Rb6Cd3H2Br4F6 (space group No. 139) / ML-r2SCAN+rVV10 shifted to the HSE06 gap / theoretical maximum power conversion efficiency of a 0.5 μm thick solar cell from direct absorption 0.0 %
InBrCl4 (space group No. 15) / ML-r2SCAN+rVV10 shifted to the HSE06 gap / theoretical maximum power conversion efficiency of a 0.5 μm thick solar cell from direct absorption 0.2 %
NaSbF6 (space group Ia-3) / ML-r2SCAN shifted to the HSE06 gap / theoretical maximum power conversion efficiency of a 0.5 μm thick solar cell from direct absorption 0.0 %
Na2Te3O7 (space group P-1) / ML-r2SCAN shifted to the HSE06 gap / theoretical maximum power conversion efficiency of a 0.5 μm thick solar cell from direct absorption 0.0 %
Fr2RbAsCl6 (space group No. 225) / ML-r2SCAN+rVV10 shifted to the HSE06 gap / theoretical maximum power conversion efficiency of a 0.5 μm thick solar cell from direct absorption 0.0 %
Na3LuBr3Cl3 (space group No. 14) / ML-r2SCAN+rVV10 shifted to the HSE06 gap / theoretical maximum power conversion efficiency of a 0.5 μm thick solar cell from direct absorption 0.0 %
Ga-1212 (Sr2YCu2GaO7) / ML-r2SCAN+U shifted to the HSE06 gap / theoretical maximum power conversion efficiency of a 0.5 μm thick solar cell from direct absorption 2.0 %
Co2Ge5Rh3F20 (space group No. 26) / ML-r2SCAN+rVV10 shifted to the HSE06 gap / theoretical maximum power conversion efficiency of a 0.5 μm thick solar cell from direct absorption 5.3 %
CsK4GeO4(NH2) (space group No. 5) / ML-r2SCAN shifted to the HSE06 gap / theoretical maximum power conversion efficiency of a 0.5 μm thick solar cell from direct absorption 0.0 %
TlBiF6 (space group No. 132) / ML-r2SCAN shifted to the HSE06 gap / theoretical maximum power conversion efficiency of a 0.5 μm thick solar cell from direct absorption 0.0 %
C24H12B2Cr4O4 (space group No. 2) / ML-r2SCAN+rVV10 shifted to the HSE06 gap / theoretical maximum power conversion efficiency of a 0.5 μm thick solar cell from direct absorption 14.5 %
Tl2CuMnCl6 (space group No. 87) / ML-r2SCAN+U shifted to the HSE06 gap / theoretical maximum power conversion efficiency of a 0.5 μm thick solar cell from direct absorption 24.0 %
CuF10 (space group P-1) / ML-r2SCAN+rVV10 shifted to the HSE06 gap / theoretical maximum power conversion efficiency of a 0.5 μm thick solar cell from direct absorption 15.9 %
K2Hf2VSe6 (space group No. 12) / ML-r2SCAN+rVV10 shifted to the HSE06 gap / theoretical maximum power conversion efficiency of a 0.5 μm thick solar cell from direct absorption 23.2 %
Cd2B2Sb3O2F21 (space group I222) / ML-r2SCAN shifted to the HSE06 gap / theoretical maximum power conversion efficiency of a 0.5 μm thick solar cell from direct absorption 0.0 %
VNiF5 (space group No. 15) / ML-r2SCAN+U shifted to the HSE06 gap / theoretical maximum power conversion efficiency of a 0.5 μm thick solar cell from direct absorption 0.1 %
SrU(SeO4)2 (space group No. 4) / ML-r2SCAN shifted to the HSE06 gap / theoretical maximum power conversion efficiency of a 0.5 μm thick solar cell from direct absorption 0.0 %
RbAl4SnHO9 (space group No. 159) / ML-r2SCAN shifted to the HSE06 gap / theoretical maximum power conversion efficiency of a 0.5 μm thick solar cell from direct absorption 0.0 %
KUSi2WO10 (space group No. 2) / ML-r2SCAN shifted to the HSE06 gap / theoretical maximum power conversion efficiency of a 0.5 μm thick solar cell from direct absorption 0.6 %
Zn4MoO7 (space group No. 216) / ML-r2SCAN shifted to the HSE06 gap / theoretical maximum power conversion efficiency of a 0.5 μm thick solar cell from direct absorption 1.0 %
B5Br6F4 (space group P2/c) / ML-r2SCAN+rVV10 shifted to the HSE06 gap / theoretical maximum power conversion efficiency of a 0.5 μm thick solar cell from direct absorption 0.0 %
Nd2WO6 (space group No. 13) / ML-r2SCAN shifted to the HSE06 gap / theoretical maximum power conversion efficiency of a 0.5 μm thick solar cell from direct absorption 0.0 %
HgTi(PO4)2 (space group C2/m) / ML-r2SCAN shifted to the HSE06 gap / theoretical maximum power conversion efficiency of a 0.5 μm thick solar cell from direct absorption 0.0 %
YCuTeSe (space group No. 14) / ML-r2SCAN shifted to the HSE06 gap / theoretical maximum power conversion efficiency of a 0.5 μm thick solar cell from direct absorption 26.2 %
Ac2Mg3Mn4O13 (space group No. 2) / ML-r2SCAN+U shifted to the HSE06 gap / theoretical maximum power conversion efficiency of a 0.5 μm thick solar cell from direct absorption 16.4 %
Ag2IBr (space group No. 122) / ML-r2SCAN+rVV10 shifted to the HSE06 gap / theoretical maximum power conversion efficiency of a 0.5 μm thick solar cell from direct absorption 13.2 %
SrCrF6 (space group C2/m) / ML-r2SCAN+U shifted to the HSE06 gap / theoretical maximum power conversion efficiency of a 0.5 μm thick solar cell from direct absorption 1.8 %
KNiOsO6 (space group No. 149) / ML-r2SCAN shifted to the HSE06 gap / theoretical maximum power conversion efficiency of a 0.5 μm thick solar cell from direct absorption 26.4 %
Sr2TiO4 (space group No. 138) / ML-r2SCAN shifted to the HSE06 gap / theoretical maximum power conversion efficiency of a 0.5 μm thick solar cell from direct absorption 0.0 %
C34H20 (space group No. 5) / ML-r2SCAN+rVV10 shifted to the HSE06 gap / theoretical maximum power conversion efficiency of a 0.5 μm thick solar cell from direct absorption 5.0 %
O34Cl28Sb4 (space group No. 12) / ML-r2SCAN+rVV10 shifted to the HSE06 gap / theoretical maximum power conversion efficiency of a 0.5 μm thick solar cell from direct absorption 0.8 %
Nd3Ga2CrO9 (space group No. 164) / ML-r2SCAN+U shifted to the HSE06 gap / theoretical maximum power conversion efficiency of a 0.5 μm thick solar cell from direct absorption 0.0 %